{"formula": "PaHfAlO6", "sg": "P4_2nm", "xc": "ML-r2SCAN", "phonon contribution to the static permittivity": 16.4}